1. (101̄2) SrSnTeO₆ surface in P312: ML-r²SCAN surface energy 1.04 J/m2
2. (101) Sr₃Bi₅ surface in Fdd2: ML-r2SCAN+rVV10 surface energy 0.52 J/m2